Calculated results with some random noise added

1. W [Im-3m], Pt migration by the vacancy mechanism, bcc, on W's site, paired with a vacancy of W: approximate DFT-r2SCAN 3D migration barrier 1.25 eV
2. monoclinic ZrO2 [P21/c], N on O's site next to Ti on Zr's site: approximate DFT-HSE06 (3+/2+) triple donor level above the valence band 1.96 eV
3. AlN, sulfur atom occupying a nitrogen lattice site paired with a lithium atom occupying an aluminum lattice site: approximate DFT-HSE06 binding energy E_b for n-type limit, E_F = E_c (> 0 is attractive) 1.16 eV
4. GaAs, antisite gallium on the arsenic sublattice paired with a copper atom occupying a gallium lattice site: approximate DFT-HSE06 (remark: Cu_Ga–Ga_As can rearrange into a lower defect) (−/2−) double acceptor level above the valence band 0.98 eV